To the reader: each result here is what a machine-learned model estimates the named functional would give, not a calculation or measurement. Some random noise has been added.

The ML-predicted r2SCAN data give the solute segregation energy (energy with the dopant at its preferred interface site less that with it in the semiconductor) for Be substituting for Si at the interface that Si(110) forms with HfOs (remark: an idealized interface) as -1.8 eV.
The defect-pair binding energy (all species neutral, positive for attraction) obtained with ML-predicted HSE06 for vanadium at a site normally held by Si and a single Zn interstitial in adjacent positions in the silicon lattice is 1.50 eV.
Checked the ML-predicted HSE06 incremental interstitial binding energy for W at an interstitial site trapped by a vacant site bordered by one As in substitutional positions in Si (remark: all defects neutral) and got 3.5 eV.
Next is a single Fe interstitial at the junction of Hf5Si3 (Mn5Si3 type) and Ge(001) (remark: an idealized interface), where ML-predicted r2SCAN puts the best-site segregation energy (interface minus semiconductor interior) at about -2.8 eV.
ML-predicted r2SCAN predicts the minimum segregation energy (interface minus semiconductor interior, at the most favourable site) for an interstitial Zn atom where Zr2Cu meets Si(001) (remark: an idealized interface) to be about -2.8 eV.
For reference, the ML-predicted HSE06 pair stabilization energy (energy saved by combining two neutral defects into a neutral complex) for the nearest-neighbour pair of a vacancy on the P sublattice and Cu on the In sublattice in zinc-blende InP is 1.9 eV.
At the ML-predicted r2SCAN+rVV10 level, the work of separation (relaxed, with the impurity staying on whichever surface gives the lower energy) for LiNbO3(11-20) (lithium niobate structure) coated with Cu(111), with 2.4 atoms/nm² of C at the boundary (remark: this method failed a lab check: a work of adhesion's change between two substrates) is 1.04 J/m².
The ML-predicted HSE06 prediction for the binding energy (separated minus paired, all defects neutral) of the first-neighbour pair formed by Ba substituting for Ge and substitutional Mg on the Ge site in SiGe (F-43m) is 2.08 eV.
ML-predicted r2SCAN | one Li atom in an interstitial position at the interface of Si(001) with an overlayer of amorphous TiO2 (remark: an idealized interface; a learned potential made the glass) | segregation energy (best interface site versus semiconductor bulk, negative values favour pile-up) | -1.8 eV
For As substituting for Ge located at the Ge(111)/WGe2 boundary (remark: an idealized interface), the segregation energy (dopant energy at the best interface site minus that inside the semiconductor) at the ML-predicted r2SCAN level of theory is -1.2 eV.
The entry for a single As atom replacing Ge and interstitial N on neighbouring sites in Ge (Fd-3m) (remark: all defects neutral) records the ML-predicted HSE06 defect-defect binding energy as 0.8 eV.
Evaluating the binding energy for one Ni atom in place of a host Ca atom adjacent to a single Br atom replacing F in CaF2 (remark: all defects neutral) with ML-predicted HSE06 gives 1.0 eV.
In this work, the total binding energy for a single TeBV defect in silicon (remark: all defects neutral) at the ML-predicted HSE06 level is 3.82 eV.
ML-predicted r2SCAN | Ga at a site normally held by Ge at the interface between YSi and Ge(110) (remark: an idealized interface) | interface segregation energy (lowest-energy interface site minus semiconductor bulk site) | -0.5 eV
ML-predicted HSE06 complex binding energy (sum of the two neutral formation energies minus that of the neutral pair) for an interstitial Ni atom paired with a substitutional H atom at nearest-neighbour distance in Si (Fd-3m): 3.29 eV.
With the ML-predicted HSE06 functional, the neutral-pair binding energy for Pd occupying one Si site immediately neighbouring a single Hf atom replacing Si in SiGe (F-43m) works out to 0.98 eV.
The solute segregation energy (energy with the dopant at its preferred interface site less that with it in the semiconductor) for an interface between Hf5Si3 and Ge(111) containing the Cr interstitial (remark: an idealized interface), according to ML-predicted r2SCAN, is -2.8 eV.
Checked the ML-predicted r2SCAN segregation energy for Bi on the Ge sublattice at the junction of NiGe and Ge(111) (remark: an idealized interface) and got about -1.52 eV.
